Estimated by a model fitted to DFT

## α-aluminum(III) oxide, defect pair of a La dopant on an Al site and a Re dopant on an Al site
estimated HSE06 results
remark: shallow levels aren't counted
transition level ε(+2/+1) measured from the VBM: 2.99 eV

## rhombohedral LaAlO3 [R-3c], B on Al's site next to interstitial Be
ML-HSE06 results
binding energy of the complex for neutral defects (positive means attraction): 1.19 eV

## ordered zinc-blende In0.5Ga0.5As [P-4m2, no. 115], Y interstitial migration, q=+3
ML-HSE06 results
migration barrier: 1.29 eV

## 4H-SiC [P63mc], Fe on C's site next to interstitial N
surrogate HSE06 results
remark: shallow levels aren't counted
transition level ε(0/-1) measured from the VBM: 2.05 eV

## monoclinic hafnium(IV) oxide [P21/c, no. 14], defect pair of a P dopant on an O site and a Ti dopant on a Hf site
surrogate HSE06 results
remark: shallow levels aren't counted
transition level ε(-2/-3) measured from the VBM: 5.65 eV

## zinc-blende GaAs [F-43m], Sc on Ga's site next to Y on Ga's site
ML-predicted HSE06 results
binding energy of the complex for Sc_{Ga}^0 + Y_{Ga}^0 → (Sc_{Ga}-Y_{Ga})^0 (positive means attraction): -0.01 eV

## α-gallium mononitride, defect pair of a Se dopant on a N site and a Li interstitial defect
ML-predicted HSE06 results
binding energy of the complex for Se_{N}^+1 + Li_{i}^+1 → (Se_{N}-Li_{i})^+2 (positive means attraction): -0.35 eV

## diamond cubic Si [Fd-3m], interstitial Cl next to interstitial Fe
surrogate HSE06 results
binding energy of the complex for EF at midgap (positive means attraction): 0.44 eV